ML estimates (not first-principles results).

[ML-r²SCAN] wurtz-stannite FeCu2SiSe4, (120) slab: filled surface states above valence top = 0.120 eV